Estimated by a model fitted to DFT

Calculations on P6222 NbGe2(10-11) on Pmc21 ScAlN2(010) [wurtzite (10-10)] with ML-r2SCAN+rVV10 (remark: this method failed a lab check: work of separation) yield an ideal work of separation of 1.86 J m-2.
With ML-r2SCAN+rVV10, we obtain for I4/m CsAgO(101)/Cmcm Ta₃N₅(001) an ideal work of separation of 1.39 J m-2.
Calculations on I4/mcm CoSn2(101) on Cmcm NiB(111) with ML-r2SCAN+rVV10 yield an ideal work of separation of 1.92 J m-2.
With ML-r2SCAN+rVV10, we obtain for I4/mcm Mo₂B(211)/Pm-3m AuZn(100) an ideal work of separation of 3.15 J m-2.
With ML-r2SCAN+rVV10, we obtain for P63/mcm Hf5Si3(10-11) on R-3m RbYS2(10-14) (remark: this method failed a lab check: work of separation) an ideal work of separation of 1.22 J m-2.
With ML-r2SCAN+rVV10, we obtain for P6₃/mmc Pt₂Si₃(10-10)/P6₃/mmc Os(10-10) an ideal work of separation of 3.82 J m-2.
Calculations on P4₁32 Ta₃Al₂C(100)/P6₃/mmc Co(10-11) with ML-r2SCAN+rVV10 yield an ideal work of separation of 4.02 J m-2.
With ML-r2SCAN+rVV10, we obtain for Pm-3m BaSnO₃(110)/P2₁3 RuSi(110) an ideal work of separation of 2.04 J m-2.
With ML-r2SCAN+rVV10, we obtain for R-3m LiPb(10-11)/F-43m GaAs(100) (remark: this method failed a lab check: work of separation) an ideal work of separation of 1.26 J m-2.
With ML-r2SCAN+rVV10, we obtain for CuZn(110) on Y-ended YB2(0001) (aluminium diboride structure) (remark: this method has passed no lab check, and failed one on pairs that react) an ideal work of separation of 2.61 J m-2.
Calculations on P-3m1 Ti₂O(0001)/Fm-3m BaF₂(111) with ML-r2SCAN+rVV10 (remark: this method failed a lab check: work of separation) yield an ideal work of separation of 1.1 J m-2.
Calculations on P6₃/mmc Cr₂AlC(0001)/Cmcm SrSn(001) with ML-r2SCAN+rVV10 yield an ideal work of separation of 2.22 J m-2.
With ML-r2SCAN+rVV10, we obtain for Pm-3m Ni3Si(110) on P-3m1 SrMg2N2(10-11) (remark: this method failed a lab check: work of separation) an ideal work of separation of 1.95 J m-2.
With ML-r2SCAN+rVV10, we obtain for P6/mmm ThNi2(10-10) on P21/m ZrTe3(10-1) an ideal work of separation of 2.89 J m-2.
With ML-r2SCAN+rVV10, we obtain for P-3m1 TiSe₂(0001)/P2₁2₁2₁ GeF₂(100) (remark: this method failed a lab check: work of separation) an ideal work of separation of 0.18 J m-2.
With ML-r2SCAN+rVV10, we obtain for R-3m PtCoO₂(01-12)/P2/c LuTaO₄(010) (remark: this method failed a lab check: work of separation) an ideal work of separation of 0.84 J m-2.